These calculated values have been blurred a little, so none is exact.

Question: For tetragonal zinc diphosphide (001) on a cubic scandium oxide (100) substrate, what is the band offset CBM(film) − CBM(substrate) in approximate r²SCAN+rVV10 with HSE06 band edges? Answer: about -1.3 eV.
The approximate r²SCAN+rVV10 with HSE06 band edges prediction for the band offset CBM(film) − CBM(substrate) of P3221 SiO2(01-11) on Fm-3m SrF2(110) is about -0.10 eV.
If approximate r²SCAN+rVV10 with HSE06 band edges is used for Pnnm CaCl2(010) on Pm-3m Ca3PN(100), the resulting band offset CBM(film) − CBM(substrate) is about 1.22 eV.
For reference, the approximate r²SCAN+rVV10 with HSE06 band edges band offset CBM(film) − CBM(substrate) for orthorhombic Sr<sub>2</sub>PdO<sub>3</sub>(101) on a tetragonal barium tritelluride (100) substrate is about 1.26 eV.
Going by approximate r²SCAN+rVV10 with HSE06 band edges, the band offset CBM(film) − CBM(substrate) for cubic indium oxide (100) on a rhombohedral MgPdF<sub>6</sub>(01-12) substrate should be about 0.48 eV.
For R-3m RbLaSe2(10-14) on P-4m2 InGaP2(112) [zincblende (110)], the band offset CBM(film) − CBM(substrate) expected from approximate r²SCAN+rVV10 with HSE06 band edges is about 0.0 eV.
The approximate r²SCAN+rVV10 with HSE06 band edges data give the band offset CBM(film) − CBM(substrate) for orthorhombic InGaN<sub>2</sub>(010) [wurtzite (10-10)] on an orthorhombic zinc silicon nitride (010) substrate as -2.77 eV.
System: cubic cesium hexafluorogermanate (111) on a t-ZrO<sub>2</sub>(101) substrate; functional: approximate r²SCAN+rVV10 with HSE06 band edges; band offset CBM(film) − CBM(substrate): 1.50 eV.
For reference, the approximate r²SCAN+rVV10 with HSE06 band edges band offset CBM(film) − CBM(substrate) for cubic ceria(110) on an α-Li<sub>3</sub>N(10-10) substrate is about -0.64 eV.
The value we adopt for the approximate r²SCAN+rVV10 with HSE06 band edges band offset CBM(film) − CBM(substrate) of P21/m HfS3(001) on P-4m2 CdZnTe2(112) [zincblende (110)] is about -0.89 eV.
Question: For F-43m InAs(110) on P63/mmc Na3P(0001), what is the band offset CBM(film) − CBM(substrate) in approximate r²SCAN+rVV10 with HSE06 band edges? Answer: -1.10 eV.
For R-3 CaSnO3(01-12) on C2/m Al2O3(100), the band offset CBM(film) − CBM(substrate) at the approximate r²SCAN+rVV10 with HSE06 band edges level of theory is about -1.74 eV.
Approximate r²SCAN+rVV10 with HSE06 band edges puts the band offset CBM(film) − CBM(substrate) for orthorhombic SrCaGe(001) on a tetragonal tin dioxide (100) substrate at about 1.23 eV.
Next is rhombohedral LaCuO<sub>2</sub>(01-12) on a hexagonal aluminum nitride (10-10) substrate, where approximate r²SCAN+rVV10 with HSE06 band edges puts the band offset CBM(film) − CBM(substrate) at about -1.40 eV.
System: orthorhombic lanthanum rhodate (100) on a cubic gallium nitride (110) substrate; functional: approximate r²SCAN+rVV10 with HSE06 band edges; band offset CBM(film) − CBM(substrate): about -0.5 eV.
With approximate r²SCAN+rVV10 with HSE06 band edges, the band offset CBM(film) − CBM(substrate) for cubic sodium fluoride (100) on a MgAgAs-type HoAuSn(110) substrate (remark: 4f levels left out) is about 2.40 eV.
